Rough figures, taken from calculations and perturbed at random.

With the approximate r2SCAN+rVV10 with HSE06 band edges functional, the barrier height ΦBn for the Al(111)–ML PtSe2 interface (remark: this method failed a lab check: a barrier's change between two contacts, against spectra) works out to about 0.88 eV.
With exchange and correlation described by approximate r2SCAN with HSE06 band edges, the barrier height ΦBn for Ti3Cu4 on AlSb(110) (remark: this method failed its lab check) is 0.37 eV.
In this work, the barrier height ΦBn for tetragonal PrSF(001) with a marcasite-type CuSe2(101) overlayer (remark: this method failed a lab check: a barrier's change between two metals on one substrate; 4f levels left out) at the approximate r2SCAN+rVV10 with HSE06 band edges level is about 0.25 eV.
The barrier height ΦBn for rhombohedral ZnTiO3(0001) with a kagome CoSn(0001) overlayer (remark: this method failed a lab check: a barrier's change between two metals on one substrate), according to approximate r2SCAN+rVV10 with HSE06 band edges, is about 2.14 eV.
The barrier height ΦBn for orthorhombic Ca2Sn(001) with a cubic YPt3(100) overlayer (remark: this method failed a lab check: a barrier's change between two metals on one substrate), according to approximate r2SCAN+rVV10 with HSE06 band edges, is about 0.6 eV.
At the approximate r2SCAN with HSE06 band edges level, the barrier height ΦBn for Nb3In on Si(110) (remark: this method failed its lab check) is about 0.59 eV.
At the approximate r2SCAN+rVV10 with HSE06 band edges level, the barrier height ΦBn for orthorhombic AgCuS(010) with an orthorhombic LaRh(010) overlayer (remark: this method failed a lab check: a barrier's change between two metals on one substrate) is about 0.34 eV.
